A machine-learned model estimated all of the following values to approximate the stated functional; they are not calculations or measurements. Some random noise has been added.

Within ML-HSE06, the vacancy-dopant cluster binding energy (amount by which the neutral cluster lies below all its isolated neutral parts) for a vacant site bordered by one N and two Bi in substitutional positions in Ge (Fd-3m) comes to 4.7 eV.
If ML-HSE06 is used for C on the Ge sublattice paired with one N atom in place of a host Ge atom at nearest-neighbour distance in SiGe, ordered as zinc blende (the real alloy is random), the resulting neutral-pair binding energy (positive when the pair is more stable than its separate neutral parts) is 0.4 eV.
The entry for Sb occupying one Si site next to the Nb interstitial in SiGe, ordered as zinc blende (the real alloy is random) (remark: all defects neutral) records the ML-HSE06 pair binding energy as 0.30 eV.
For the binding energy (energy released when two neutral defects form a neutral pair) of the nearest-neighbour configuration of one Li atom in place of a host Ge atom and the V_Si defect in SiGe (F-43m), ML-HSE06 yields 2.1 eV.
Method: ML-HSE06; property: neutral-state binding energy; structure: S at an interstitial site adjacent to interstitial Ni in Ge (Fd-3m); value: 0.8 eV.
For the neutral-pair binding energy for B on the Ge sublattice and an extra Ta atom between lattice sites on neighbouring sites in SiGe, ordered as zinc blende (the real alloy is random), the ML-HSE06 value is about 1.3 eV.
Next is the BiNV cluster in Ge (Fd-3m), where ML-HSE06 puts the full dissociation energy (cost of separating the cluster into a vacancy and individual dopants, all neutral) at 3.5 eV.
For a system consisting of a defect pair in germanium with the Re-on-Ge substitution next to interstitial Mo, the ML-HSE06 binding energy (energy released when two neutral defects form a neutral pair) is 2.3 eV.
What does ML-HSE06 give for the pair binding energy of the 1NN complex of an extra Na atom between lattice sites with substitutional Co in silicon (remark: all defects neutral)? 1.6 eV.
For a pair of adjacent defects in Ge comprising Bi on a host lattice site and the Fe_Ge substitutional defect, the association energy (energy released on pairing, with all species neutral) at the ML-HSE06 level of theory is 1.25 eV.
